Estimated by a model fitted to DFT

Hf0.5Zr0.5O2 in hafnia's polar orthorhombic form, with Hf and Zr in alternate (001) planes, Be occupying one Hf site paired with an extra H atom between lattice sites at nearest-neighbour distance by estimated HSE06 → energy lowering upon pairing, Be_Hf(+1) + H_i(+1) → Be_Hf–H_i(+2) 0.78 eV
wurtzite GaN, first-neighbour pair formed by Ba on the Ga sublattice and an extra Cl atom between lattice sites by surrogate HSE06 → binding energy (positive if they attract) (Ba_Ga(-1) + Cl_i(-1) → Ba_Ga–Cl_i(-2)) 0.22 eV
θ-Al2O3, K on Al's site next to interstitial Be by ML-estimated HSE06 → binding energy associated with K_Al(0) + Be_i(+2) → K_Al–Be_i(+2) 0.93 eV
monoclinic Ga2O3, pair made of substitutional germanium on the gallium site and a vanadium interstitial by ML-estimated HSE → complex binding energy (Ge_{Ga}^{+1} + vanadium_{i}^{0} ⇌ (Ge_{Ga}-vanadium_{i})^{+1}, energy released on pairing) 0.07 eV
crystalline InGaZnO4, with Ga and Zn ordered in rows, substitutional B on the Ga sublattice next to an extra, interstitial Na atom by estimated HSE06 → energy released by the reaction B_Ga(0) + Na_i(+1) → B_Ga–Na_i(+1) 0.36 eV
α-quartz SiO2, substitutional Ga on the Si sublattice paired with Sc at a Si site by ML-HSE06 → association energy for Ga_Si(0) + Sc_Si(0) → Ga_Si–Sc_Si(0) 0.8 eV
ZB gallium arsenide, Te-for-As substitution complexed with vanadium in an interstitial position by ML-estimated HSE06 → E_bind for (Te_{As}–vanadium_{i})^• formed from Te_{As}^• + vanadium_{i}^× (energy released on pairing) 0.15 eV
wurtzite ZnO (space group P63mc), C on the O sublattice immediately neighbouring N at an interstitial site by ML-predicted HSE06 → binding energy (positive if they attract) (C_O(0) + N_i(-1) → C_O–N_i(-1)) 0.92 eV
2H-WS2 (space group P63/mmc), F_S-F_S pair by ML-estimated HSE06 → binding energy (positive if they attract) (F_S(-1) + F_S(0) → F_S–F_S(-1)) 0.73 eV
hexagonal La2O3 (space group P-3m1), beryllium atom occupying a lanthanum site paired with strontium replacing a lanthanum atom by ML-HSE06 → binding energy, neutral complex from neutral partners 0.99 eV
monoclinic ZrO2 (space group P21/c), nearest-neighbour configuration of the F_O substitutional defect and a single O interstitial by ML-estimated HSE06 → binding energy for all-neutral constituents 2.69 eV
C (space group Fd-3m), H on C's site next to interstitial Li by ML-estimated HSE06 → binding energy (positive if they attract) (Fermi level at the conduction band's bottom) 4.59 eV
bixbyite Sc2O3, 1NN complex of the Mg-on-Sc substitution with the O vacancy by surrogate HSE06 → binding energy at E_F = the conduction band's bottom -0.24 eV
4H-SiC, F_C-Cu_i complex by surrogate HSE06 → energy lowering upon pairing, F_C(+1) + Cu_i(+1) → F_C–Cu_i(+2) 0.8 eV
wurtzite AlN (space group P63mc), Mn-on-Al substitution in the first coordination shell of Se substituting for N by ML-estimated HSE06 → stabilization energy of the pair in Mn_Al(-1) + Se_N(0) → Mn_Al–Se_N(-1) 1.07 eV
h-BN (space group P63/mmc), phosphorus at a boron site beside a Na_B substitution by ML-predicted HSE06 → binding energy associated with Na_B(-1) + P_B(+2) → Na_B–P_B(+1) 2.71 eV
B1 MgO, Li on Mg's site next to S on O's site by ML-estimated HSE06 → binding energy of the complex formed via Li_Mg(0) + S_O(+3) → Li_Mg–S_O(+3) 2.8 eV
baddeleyite-type HfO2, Na_Hf-O_i complex by ML-HSE06 → binding energy of the pair in charge state +1 1.95 eV
anatase TiO2 (space group I41/amd), Ag_Ti-Cr_i pair by estimated HSE06 → pair binding energy at total charge +3 1.62 eV
rutile GeO2 (space group P42/mnm), C on O's site next to interstitial vanadium (V, which isn't a vacancy) by ML-predicted hybrid DFT (HSE06) → complex binding energy for E_F at the VBM (energy released on pairing) -3.8 eV
diamond cubic Si (space group Fd-3m), Bi_Si-H_Si pair by ML-estimated HSE06 → binding energy (attraction positive) for Bi_Si(0) + H_Si(-1) → Bi_Si–H_Si(-1) 1.27 eV
CuAu-I ordered InGaAs2 (space group P-4m2), 1NN complex of substitutional Se on the As site with Sc at a site normally held by Ga, an ordered alloy by ML-estimated HSE06 → pair binding energy (Sc_Ga(0) + Se_As(+1) → Sc_Ga–Se_As(+1)) 0.17 eV
zinc-blende GaP, Co_i interstitial beside a F atom occupying a P site by ML-predicted HSE06 → binding energy of the pair in charge state +1 0.89 eV
2H-MoS2 (space group P63/mmc), single Te atom replacing S next to an extra Be atom between lattice sites by ML-estimated HSE06 → fixed-charge binding energy for Te_S(0) + Be_i(0) → Te_S–Be_i(0) 0.09 eV
β-Si3N4, Re substituting for Si next to Ca on the Si sublattice by ML-predicted HSE06 → reaction energy gain for Ca_Si(0) + Re_Si(+2) → Ca_Si–Re_Si(+2) 0.83 eV
rhombohedral LaAlO3 (space group R-3c), Be_La-Ta_La complex by estimated HSE06 → binding energy (positive if they attract) (Be_La(-3) + Ta_La(-1) → Be_La–Ta_La(-4)) 0.34 eV
bixbyite In2O3, extra F atom between lattice sites directly beside substitutional Be on the In site by estimated HSE06 → binding energy for Be_In(-1) + F_i(-1) → Be_In–F_i(-2) -0.22 eV
cubic Y2O3 (space group Ia-3), Hf replacing an Y atom beside Ag in place of one Y atom by ML-predicted HSE06 → binding energy (positive if they attract) (Ag_Y(-1) + Hf_Y(+1) → Ag_Y–Hf_Y(0)) 0.47 eV
germanium, Si on the Ge site next to Zn replacing a Ge atom by ML-predicted HSE06 → binding energy (Fermi level at the conduction band's bottom) -0.05 eV
zinc-blende BAs, Fe on B's site next to interstitial H by ML-predicted HSE06 → pair binding energy for a Fermi level at the conduction band's bottom -0.18 eV